Estimates, from a fitted model

For each compound: ML-estimated bulk modulus [GPa]; ML-estimated formation energy [eV per atom]; ML-estimated Debye temperature Θ_D [K]; ML-estimated thermal conductivity [W/(m K)]
TiNF | 129, -2.43, 590, 7.3
Ti4Rh2Se [Fd-3m] | 169, -0.80, 330, 3.36
HoGdO3 | 148, -3.86, 400, 2.40
BaBr0.2F1.8 [Fm-3m] | 56, -4.05, 270, 2.32
Fe0.8Mn0.2 | 140, 0.01, 440, 27.9
CsLi3(IrO3)2 | 73, -1.51, 300, 2.54
Ga24Zr4 | 81, -0.34, 320, 24.0
Li2Mg | 18.4, -0.04, 340, 72